Formula	Symmetry	Method	Hole mass [m_e]
orthorhombic BaMgS₂	Pnma, #62	ML-r2SCAN+rVV10	1.09
orthorhombic TcCd₇As₁₆	I222, #23	ML-r2SCAN+rVV10	1.23
trigonal TlGaSiO₄	P31c, #159	ML-r2SCAN meta-GGA	2.95
triclinic Al₄Zn₆P₄Se₃S₃	P1, #1	ML-r2SCAN meta-GGA	0.78
tetragonal CsMg₄Bi₂P	P4/mmm, #123	ML-r2SCAN+rVV10	0.57
monoclinic C₁₂H₁₄AuSeO₂	P2₁, #4	ML-r2SCAN+rVV10	6.1
monoclinic Zn₁₆Hf₇WO₃₂	C2/m, #12	ML-r2SCAN meta-GGA	13.0
RhSn11O24	Pmmm	ML-r2SCAN meta-GGA	4.4
SrZnCu2O4	I4/mmm	ML-r2SCAN meta-GGA	0.72
orthorhombic Cs₂Zn₃SiP₄	C222, #21	ML-r2SCAN meta-GGA	0.74
C7H8BrNO	P-1	ML-r2SCAN+rVV10	6.2
Tl5InI6	C2/m	ML-r2SCAN+rVV10	0.47
hexagonal KPbAs	P6₃mc, #186	ML-r2SCAN+rVV10	0.40
Ba3Y2SiSe3S5	P31	ML-r2SCAN meta-GGA	1.52
monoclinic Na₄(OH)₃Cl	P2₁/m, #11	ML-r2SCAN meta-GGA	13.2
cubic Ga₃BP₄	P4̄3m, #215	ML-r2SCAN meta-GGA	0.40
trigonal Cs₃BaNi₂F₉	P3̄m1, #164	ML-r2SCAN+U	23.2
monoclinic TiVSnF₈	P2₁/m, #11	ML-r2SCAN+U	19.9
orthorhombic TeO₃	P2₁2₁2₁, #19	ML-r2SCAN meta-GGA	5.7
orthorhombic In₂GaBP₄	Pnnm, #58	ML-r2SCAN+rVV10	0.48
triclinic Li₆La₂CePu₃Se₁₂	P1, #1	ML-r2SCAN+rVV10	17.7
tetragonal Ag₂BeSiTe₄	I4̄2m, #121	ML-r2SCAN meta-GGA	0.41
monoclinic C₁₈H₁₂CuN₂O₂	P2₁/c, #14	ML-r2SCAN+rVV10	10.4
rhombohedral NaLiNb₂F₁₂	R3̄, #148	ML-r2SCAN meta-GGA	27.9
orthorhombic CsLi₃Al₄H₁₆	P2₁2₁2, #18	ML-r2SCAN meta-GGA	2.09
triclinic C₁₄H₁₅NO₂	P1̄, #2	ML-r2SCAN+rVV10	9.0
C8H14SrO12	P-1	ML-r2SCAN+rVV10	10.3
triclinic C₁₅H₁₉NO₂S	P1̄, #2	ML-r2SCAN meta-GGA	11.7
triclinic Ge₂₄H₁₉BrO₅S	P1, #1	ML-r2SCAN+rVV10	1.93
rhombohedral BaPtCl₆	R3̄m, #166	ML-r2SCAN+rVV10	2.37
CsBaPS4	Pnma	ML-r2SCAN+rVV10	1.34
triclinic InNbMoO₇	P1̄, #2	ML-r2SCAN+rVV10	7.0